Estimated by a model fitted to DFT

P6₃/m Nb₃Te₄ (101̄0)/Pnma SrTa₂O₆ (100) interface
functional: ML-predicted r²SCAN+rVV10
remark: this method failed a lab check: work of separation
work of separation W_sep: 1.21 J/m2

P63mc GaN(10-10) on Pna21 CdP2(010)
functional: ML-predicted r²SCAN+rVV10
work of separation W_sep: 0.93 J/m2

Ag (111)/Nb₂O₅ (100) interface
functional: ML-predicted r²SCAN+rVV10
remark: this method failed a lab check: a work of adhesion's change between two substrates
work of separation W_sep: 0.75 J/m2

I41md TaAs(001) on P2/c ScNbO4(11-1)
functional: ML-predicted r²SCAN+rVV10
remark: this method failed a lab check: work of separation
work of separation W_sep: 2.58 J/m2

P6₃/mmc Hf (0001)/Fm3̄m Co₂FeAl (100) interface
functional: ML-predicted r²SCAN+rVV10
work of separation W_sep: 5.47 J/m2

Pnma Ru₄Si₃ (001)/Pnnm In₄Se₃ (100) interface
functional: ML-predicted r²SCAN+rVV10
remark: this method failed a lab check: work of separation
work of separation W_sep: 1.82 J/m2

I-42d CuGaS2(110) on P21/m ZrSe3(001)
functional: ML-predicted r²SCAN+rVV10
work of separation W_sep: 0.38 J/m2

Fm3̄m ZrB₁₂ (111)/Pnma MoO₃ (100) interface
functional: ML-predicted r²SCAN+rVV10
remark: this method failed a lab check: work of separation
work of separation W_sep: 1.73 J/m2

Pm3̄m Ba₃SnO (111)/Fm3̄m Ir (111) interface
functional: ML-predicted r²SCAN+rVV10
work of separation W_sep: 2.83 J/m2

P4/mmm MnIr(110) on Pnma MoO3(100)
functional: ML-predicted r²SCAN+rVV10
remark: this method failed a lab check: work of separation
work of separation W_sep: 2.08 J/m2

P3̄m1 MgO₂H₂ (0001)/I4/mmm Rb₂HgO₂ (001) interface
functional: ML-predicted r²SCAN+rVV10
work of separation W_sep: 0.34 J/m2

I4/mmm WSi₂ (001)/Cmcm NaAlF₄ (010) interface
functional: ML-predicted r²SCAN+rVV10
remark: this method failed a lab check: work of separation
work of separation W_sep: 0.23 J/m2

Fm-3m HfN(100) on Pnma TiB(001)
functional: ML-predicted r²SCAN+rVV10
work of separation W_sep: 4.99 J/m2

I4/mmm TiAl₃ (001)/Pm3̄n V₃Ge (110) interface
functional: ML-predicted r²SCAN+rVV10
work of separation W_sep: 4.26 J/m2

Fm3̄m HgPo (100)/P3̄m1 Mg₃Sb₂ (101̄1) interface
functional: ML-predicted r²SCAN+rVV10
remark: this method failed a lab check: work of separation
work of separation W_sep: 0.82 J/m2

I4/m Nb₅Te₄ (100)/P6₃/mmc Ru (101̄1) interface
functional: ML-predicted r²SCAN+rVV10
work of separation W_sep: 2.18 J/m2

P6₃/mmc Ti₂AlN (0001)/F4̄3m LuNiSb (110) interface
functional: ML-predicted r²SCAN+rVV10
remark: this method failed a lab check: work of separation
work of separation W_sep: 3.41 J/m2

Im3̄m Mo (100)/Pnma LaFeO₃ (100) interface
functional: ML-predicted r²SCAN+rVV10
remark: this method failed a lab check: work of separation
work of separation W_sep: 2.58 J/m2

Fm-3m Ag(100) on Pnma SrZnO2(001)
functional: ML-predicted r²SCAN+rVV10
remark: this method failed a lab check: work of separation
work of separation W_sep: 1.19 J/m2

Pnna BiNbO₄ (010)/P6₃/mmc Al₅C₃N (0001) interface
functional: ML-predicted r²SCAN+rVV10
work of separation W_sep: 0.63 J/m2

Cu₃Au (111)/C-terminated WC (0001) interface
functional: ML-predicted r²SCAN+rVV10
remark: this method has passed no lab check, and failed one on pairs that react
work of separation W_sep: 3.79 J/m2

P3̄m1 Ag₂F (011̄1)/I4̄2d CuInTe₂ (110) interface
functional: ML-predicted r²SCAN+rVV10
remark: this method failed a lab check: work of separation
work of separation W_sep: 0.94 J/m2

Fm3̄m Li₂Te (110)/Pn3̄m SiC₂N₄ (110) interface
functional: ML-predicted r²SCAN+rVV10
work of separation W_sep: 0.74 J/m2

Fm-3m Ir(100) on Pm-3m Pd3Sn(100)
functional: ML-predicted r²SCAN+rVV10
work of separation W_sep: 4.27 J/m2